Approximate values from a learned model for materials that may not exist.

We ran ML-r2SCAN+rVV10 on tetragonal Ba₂Mg₂SnGeBi₆Pd₈ in P4̄m2, no. 115 and found that its bulk elastic modulus is 81 GPa.